Estimates, from a fitted model

# ML-estimated incompressibility [GPa]; ML-estimated melting point [K]; ML-estimated Debye temperature [K]; ML-estimated thermal conductivity κ [W m⁻¹ K⁻¹]
Ti0.55Zr0.45Te2 is 29, 1400, 188, 3.92
Pt0.97Ni0.03 is 290, 1900, 241, 59
GdHoSiO5 is 130, 2200, 422, 2.42
V2Te4O13 is 40, 940, 305, 1.71
CeHfGe2 is 100, 2100, 269, 9.2
Er6ZnTe2 is 60, 1700, 210, 3.19
tetragonal CoEuGe0.9Si2.1 (I4mm, no. 107) is 90, 1400, 351, 15.6
SnC is 140, 1400, 465, 161
Y1.8Co4.2N5 is 180, 1700, 493, 13.5
Sm0.7Eu0.3CrO3 is 190, 2400, 511, 3.87
Pt3Se4 is 73, 1300, 221, 19.7
La3Tb4As3O18 is 120, 1900, 401, 2.23
monoclinic SmErO3 (C2/m, no. 12) is 160, 2400, 395, 2.21
TmRu4P12 is 180, 1700, 559, 6.4
SiNb4S8 is 90, 1700, 362, 2.26
Li2Co3C25 is 130, 1700, 723, 44.2